{"compound": "LiLaGe", "space_group": "P63/mmc", "method": "ML-DFT (PBEsol)", "bulk modulus B [GPa]": 56}
{"compound": "BiV2InO8", "space_group": "C2", "method": "ML-r2SCAN meta-GGA", "bulk modulus B [GPa]": 55}